## film of largely disordered Lu3W on amorphous alumina, with 4.5 O/nm² at the interface
ML-DFT-r2SCAN results
remark: a learned potential made the glass
rigid work of separation: 3.93 J/m2

## film of largely disordered Ni3La on amorphous zirconia, with 7 O/nm² at the interface
ML-DFT-r2SCAN results
remark: a learned potential made the glass
rigid work of separation: 3.33 J/m2

## AuRe on amorphous HfO2
ML-DFT-r2SCAN results
remark: a learned potential made the glass
rigid work of separation: 0.63 J/m2

## crystalline Re on amorphous SiO2
ML-DFT-r2SCAN results
remark: a learned potential made the glass
rigid work of separation: 1.09 J/m2

## film of crystalline Ti3WN4 on amorphous alumina
ML-DFT-r2SCAN results
remark: a learned potential made the glass
rigid work of separation: 1.40 J/m2

## LaW on amorphous HfO2
ML-DFT-r2SCAN results
remark: a learned potential made the glass
rigid work of separation: 2.83 J/m2

## film of Co3Ni on amorphous hafnium oxide, with 2 O/nm² at the interface
ML-DFT-r2SCAN results
remark: a learned potential made the glass
rigid work of separation: 2.31 J/m2

## Y3Os on amorphous Al2O3
ML-DFT-r2SCAN results
remark: a learned potential made the glass
rigid work of separation: 3.19 J/m2

## film of Sn3Hf on amorphous zirconia
ML-DFT-r2SCAN results
remark: a learned potential made the glass
rigid work of separation: 1.20 J/m2

## largely disordered MgNi on amorphous ZrO2
ML-DFT-r2SCAN results
remark: a learned potential made the glass
rigid work of separation: 3.20 J/m2

## film of largely disordered La3Ni on amorphous hafnium silicate
ML-DFT-r2SCAN results
remark: a learned potential made the glass
rigid work of separation: 3.13 J/m2

## NbRe on amorphous ZrO2 with 2 O/nm² between them
ML-DFT-r2SCAN results
remark: a learned potential made the glass
rigid work of separation: 3.52 J/m2

## film of crystalline TaYN2 on amorphous alumina
ML-DFT-r2SCAN results
remark: a learned potential made the glass
rigid work of separation: 1.73 J/m2

## film of Hf3Nb on amorphous alumina
ML-DFT-r2SCAN results
remark: a learned potential made the glass
rigid work of separation: 3.92 J/m2

## film of crystalline MoV on amorphous hafnium oxide, with 7 O/nm² at the interface
ML-DFT-r2SCAN results
remark: a learned potential made the glass
rigid work of separation: 2.79 J/m2

## film of CdNi on amorphous zirconia, with 4.5 O/nm² at the interface
ML-DFT-r2SCAN results
remark: a learned potential made the glass
rigid work of separation: 2.58 J/m2

## film of crystalline Cd3NbN4 on amorphous hafnium oxide
ML-DFT-r2SCAN results
remark: a learned potential made the glass
rigid work of separation: 2.06 J/m2

## film of PtHf on amorphous alumina, with 7 O/nm² at the interface
ML-DFT-r2SCAN results
remark: a learned potential made the glass
rigid work of separation: 3.42 J/m2

## film of V3Al on amorphous hafnium oxide
ML-DFT-r2SCAN results
remark: a learned potential made the glass
rigid work of separation: 2.67 J/m2

## Lu3Ti on amorphous ZrO2 with 4.5 O/nm² between them
ML-DFT-r2SCAN results
remark: a learned potential made the glass
rigid work of separation: 4.73 J/m2

## Sc3V on amorphous SiO2
ML-DFT-r2SCAN results
remark: a learned potential made the glass
rigid work of separation: 3.79 J/m2

## film of Pt3N on amorphous alumina
ML-DFT-r2SCAN results
remark: a learned potential made the glass
rigid work of separation: 1.29 J/m2

## AuPd on amorphous ZrO2
ML-DFT-r2SCAN results
remark: a learned potential made the glass
rigid work of separation: 0.85 J/m2

## film of crystalline Rh3Hf on amorphous zirconia
ML-DFT-r2SCAN results
remark: a learned potential made the glass
rigid work of separation: 3.09 J/m2

## film of W3V on amorphous alumina, with 2 O/nm² at the interface
ML-DFT-r2SCAN results
remark: a learned potential made the glass
rigid work of separation: 2.28 J/m2

## crystalline HfReC2 on amorphous ZrO2
ML-DFT-r2SCAN results
remark: a learned potential made the glass
rigid work of separation: 2.27 J/m2

## film of crystalline W3IrC4 on amorphous hafnium oxide
ML-DFT-r2SCAN results
remark: a learned potential made the glass
rigid work of separation: 1.81 J/m2

## film of MoSc on amorphous hafnium oxide
ML-DFT-r2SCAN results
remark: a learned potential made the glass
rigid work of separation: 3.78 J/m2

## NiTi on amorphous ZrO2 with 2 O/nm² between them
ML-DFT-r2SCAN results
remark: a learned potential made the glass
rigid work of separation: 4.00 J/m2

## crystalline Ni3Pb on amorphous SiO2
ML-DFT-r2SCAN results
remark: a learned potential made the glass
rigid work of separation: 0.15 J/m2

## film of AgSn on amorphous silica
ML-DFT-r2SCAN results
remark: a learned potential made the glass
rigid work of separation: 0.04 J/m2

## film of CoTa on amorphous silica
ML-DFT-r2SCAN results
remark: a learned potential made the glass
rigid work of separation: 1.79 J/m2